Rough figures, taken from calculations and perturbed at random.

With the approximate HSE functional, the bulk-to-interface segregation energy ΔE_seg (Si0.5Ge0.5 bulk reference) for substitutional Ga on Ge or Si sites at the Si0.5Ge0.5/Si(001) interface (1.69×10¹⁴ cm⁻²) (remark: the alloy is an ordered stand-in) works out to about 0.00 eV.
The unrelaxed interfacial cleavage energy for BiOCl monolayer on a NbN (100) electrode, according to approximate r²SCAN+rVV10, is about 0.8 J m-2.
Within the approximate r²SCAN approximation, the bulk-to-interface segregation energy ΔE_seg (Si0.5Ge0.5 bulk reference) for substitutional B on Ge or Si sites at the Si0.5Ge0.5/Si(001) interface (0.84×10¹⁴ cm⁻²) (remark: the alloy is an ordered stand-in) takes the value 0.12 eV.
The approximate HSE number for the binding energy ((Be_Si-Ga_Si)²⁻ formed from Be_Si⁻ + Ga_Si⁻, positive = bound) of Be on Si's site next to Ga on Si's site in 4H-SiC (P63mc) is -0.57 eV.
Estimated CBO (Sb2Te2Se relative to HfS2) for Sb2Te2Se on HfS2 (approximate r²SCAN+rVV10 with HSE06 band edges): 0.29 eV.
For the ΔE_seg (bulk reference) for As substituting for Si in atomic layer 2 of the interface between amorphous Ti0.50Si0.50 and Si (site 4, coordinated by 3 Ti and 3 Si, sample 17), the approximate HSE06 + spin-orbit coupling value is -0.5 eV.
Question: For the In_Ga-O_As complex in GaAs, what is the (+/-) defect level above the top of the valence band in approximate HSE? Answer: about 0.7 eV.
Evaluating the binding energy ((Se_S-H_i)⁺ formed from Se_S⁰ + H_i⁺, positive = bound) for the Se_S-H_i complex in molybdenite (MoS2) (#194) with approximate r²SCAN gives -0.16 eV.
The approximate HSE06 + spin-orbit coupling ΔE_seg (bulk reference) for C for Si in plane 4 (site 2, with 4 Si as neighbours) at a contact of amorphous Ti0.50Si0.50 on Si, sample 26 is 0.08 eV.
For a system consisting of Al on Zr's site next to Al on Zr's site in HfZrO4 (Pc, an ordered alloy) (remark: the host may rearrange around Al_Zr–Al_Zr(0)), the approximate HSE (0/2-) defect level below the bottom of the conduction band is about 3.9 eV.
Method: approximate r²SCAN; property: formation energy of a vacancy; structure: Zn migration by the vacancy mechanism in Ta (Im-3m, bcc, on Ta's site, paired with a vacancy of Ta); value: about 2.74 eV.
